# Approximate values from a learned model for real and hypothetical materials (not simulated directly)

[ML-r²SCAN] Mg2HgZnS4 [I-42m]: max. longitudinal piezo voltage constant g = 68 mV m/N
[ML-r²SCAN and HSE06] Y15GdSe24 [C2, monoclinic]: max. longitudinal piezo voltage constant g = 14 mV m/N
[ML-r²SCAN+rVV10 and r²SCAN] Na3VSe4 [P-43m, cubic]: max. longitudinal piezo voltage constant g = 282 mV m/N
[ML-PBEsol+U] Pd3FeF8 [P-6, hexagonal]: max. longitudinal piezo voltage constant g = 42 mV m/N
[ML-r²SCAN] MoSe3 [P63]: max. longitudinal piezo voltage constant g = 56 mV m/N
[ML-r²SCAN] Ba2CaTe2S4 [Imm2, orthorhombic]: max. longitudinal piezo voltage constant g = 87 mV m/N
[ML-r²SCAN] SrMg2WN4 [Pmn2_1, orthorhombic]: max. longitudinal piezo voltage constant g = 77 mV m/N
[ML-r²SCAN and HSE06] Cu2ZrBr8 [I222, orthorhombic]: max. longitudinal piezo voltage constant g = 34 mV m/N
[ML-r²SCAN+rVV10 and r²SCAN] molybdenum trisulphide [Pc, monoclinic]: max. longitudinal piezo voltage constant g = 43 mV m/N
[ML-r²SCAN+rVV10 and r²SCAN] trithorium tetraphosphide [I-43d, cubic]: max. longitudinal piezo voltage constant g = 15 mV m/N
[ML-r²SCAN+U and HSE06] Ba3Cr2ZrO9 [C2, monoclinic]: max. longitudinal piezo voltage constant g = 16 mV m/N
[ML-r²SCAN] Sc3InO6 [Cmc2_1, orthorhombic]: max. longitudinal piezo voltage constant g = 58 mV m/N